Surrogate-model predictions

Crystal  Space group  Case  Method  Result
Pt  -  Pt-site N with an adjacent Pt vacancy, fcc  estimated r2SCAN  migration barrier 0.82 eV
monoclinic ZrO2  -  F atom at an interstitial site beside a Zr vacancy  ML-predicted HSE06  complex binding energy with E_F at mid-gap 0.29 eV
Cu2O  Pn-3m  mobile interstitial S carrying total charge 0, cuprite  ML-r2SCAN  migration barrier 0.5 eV
tetragonal SrTiO3  -  substitutional F on the O sublattice diffusing with a O vacancy with charge +3  surrogate r2SCAN  energy barrier for diffusion (excluding formation) 0.64 eV